Hf₄TeO₁₀(001) surface [P1̄, no. 2]; ML-r²SCAN; ionisation energy: 6.2 eV